Surrogate-model predictions

baddeleyite-type HfO2, Cd on Hf's site next to W on Hf's site
functional: ML-predicted HSE06
remark: shallow levels aren't counted
transition level above valence band (+1/0): 0.72 eV